Properties predicted by machine learning for known or invented materials.

| Formula | Symmetry | System | Theory | Remark | Result |
|---|---|---|---|---|---|
| Al0.8Ti0.2O1.6/4H-SiC interface | - | - | ML-r2SCAN with hybrid band edges | a learned potential made the glass; this method failed a lab check | conduction band offset (Al0.8Ti0.2O1.6 relative to 4H-SiC) 0.50 eV |
| Cd2Cs5P7Sn | Pnma | - | ML-r2SCAN+rVV10 | - | average electron effective mass 1.13 m_e |
| amorphous In66Zn18Al9Ga7 oxide | - | - | ML-r2SCAN+rVV10 | a learned potential made the glass | density 6.31 g/cm3 |
| Ba2Nb2O5N | Cmcm | (010) surface | ML-r2SCAN+rVV10 | - | surface energy 1.00 J m⁻² |
| AsBePSn | I2_12_12_1 | Al on the Sn site | ML-HSE06 | further charges may be stable | trap level E_t − E_v (−1/0) 0.02 eV |
| interface of β-Al0.25In0.25Ga1.5O3 with β-(AlxGa1−x)2O3 (x = 0.25), coherently strained to (−201)-oriented β-Al0.25In0.25Ga1.5O3 | - | - | an ML model of a dielectric-dependent hybrid + SOC | this method failed a lab check | conduction band offset E_c(β-Al0.5Ga1.5O3) − E_c(β-Al0.25In0.25Ga1.5O3) 0.18 eV |
| amorphous Zn69Sn31 oxide | - | - | ML-r2SCAN+rVV10 | a learned potential made the glass | Young's modulus (Y) 108 GPa |
| AsBaMgPSr | Cmc2_1 | - | ML-r2SCAN | - | estimated VBM–CBM gap 1.31 eV |
| lead(111)/monolayer indium monoselenide contact | - | - | ML-r2SCAN+rVV10 with HSE06 band edges | this method failed a lab check | electron Schottky barrier 0.09 eV |
| amorphous Nb71Al29 oxide | - | - | ML-r2SCAN+rVV10 | a learned potential made the glass | density 4.04 g/cm3 |
| V in Rh at 500 K | - | - | ML-r2SCAN | - | Gibbs free energy of grain boundary segregation -0.13 eV |
| As2Cr3Ni2O2 | I4/mmm | neutral Cr vacancy, Cr-rich chemical potentials | ML-r2SCAN | - | defect formation enthalpy ΔH_f 1.20 eV |